Estimates from a network trained on simulations (not calculations).

Compound  Space group  System  Theory  Remark  Result
(001)-oriented orthorhombic Na3La6InAu2Se16 surface  Fmm2  -  ML-r2SCAN  -  ionisation energy 5.2 eV
(101)-oriented tetragonal Mg2CoRh2 surface  I4/mmm  -  ML-r2SCAN  -  electron work function 3.8 eV
amorphous Si94B6 oxynitride with 22% N  -  -  ML-r2SCAN with HSE06's shift  a learned potential made the glass; this method failed a lab check  estimated optical gap E_opt from Tauc extrapolation 5.7 eV
triclinic C6H7N3OS  P-1  -  ML-HSE06  -  high-frequency dielectric constant 3.1
rhombohedral NaVO3  R3c  -  ML-HSE06  -  estimated band gap 3.6 eV
triclinic SrLu2Si3O10  P-1  Si-site Ga  ML-HSE06  further charges may be stable  trap level Et − Ev (0/1-) 1.1 eV
monoclinic TaWS4  Pm  -  ML-HSE06  -  estimated band gap 0.0 eV
monoclinic HfMnS2O2  C2  -  ML-r2SCAN+U  -  bulk modulus K 80 GPa
trigonal Cs2Na2ThZrCl12  P3m1  -  ML-HSE06  -  estimated band gap 5.0 eV
triclinic ZrGe4O10  P-1  -  ML-HSE06  -  estimated band gap 4.5 eV
Se0.17S0.83 glass  -  -  ML-r2SCAN+rVV10  a learned potential made the glass  E_form 0.1 eV atom⁻¹
HfBaZrOxNy glass (Hf:Ba:Zr = 38:36:26, O:N = 70:30)  -  -  ML-r2SCAN  a learned potential made the glass  static dielectric constant 18
Zr0.54Ti0.46O2 glass  -  -  ML-r2SCAN with HSE06's shift  a learned potential made the glass; this method failed a lab check  estimated optical gap E_opt from Tauc extrapolation 4.2 eV
tetragonal Ta21Si5Te14  P4/mmm  -  ML-r2SCAN  -  formation energy per atom -0.4 eV atom⁻¹
InAs0.625P0.375/AlAs on InP(001)  -  -  ML-HSE06 + spin-orbit coupling  this method failed a lab check  hole barrier from InAs0.625P0.375 into AlAs 0.3 eV
LaScO3/LaAl0.75In0.25O3 heterojunction on a (001) SrTiO3 substrate  -  -  an ML model of a dielectric-dependent hybrid + spin-orbit coupling  this method failed a lab check  hole barrier from LaScO3 into LaAl0.75In0.25O3 0.1 eV
Sr3Sc6Fe2O17  P-1  -  ML-r2SCAN  -  average linear thermal expansion coefficient at room temperature 9 ppm/K
amorphous As47La41Mg12 oxide  -  -  ML-HSE06  a learned potential made the glass  estimated energy gap including band tails 5.0 eV
Ba(110)–V-terminated SrVO3(001) interface  -  -  ML-r2SCAN+rVV10  this method failed a lab check  work of separation (WoS) 2.5 J m⁻²
orthorhombic Hf3Ni3AlGeSn  C222_1  -  ML-r2SCAN  -  shear modulus μ 87 GPa
triclinic Ti(IO3)4  P-1  -  ML-r2SCAN  without LO-TO splitting  highest Γ-point phonon frequency 872 cm^-1
Al0.81Si0.14Hf0.05O1.595 glass  -  -  ML-r2SCAN+rVV10  a learned potential made the glass  E_form -3.2 eV atom⁻¹
(231)-oriented orthorhombic RbOCN surface  Ima2  -  ML-r2SCAN  -  ionisation energy 5.2 eV
1L Bi2Te3/NbSe2  -  -  ML-r2SCAN+rVV10  -  unrelaxed work of adhesion 0.3 J m⁻²